formula & space group & functional & Poisson's ratio \\
\hline
Ba2Pd3NiGa4 & P-4m2 & ML-r²SCAN & 0.409 \\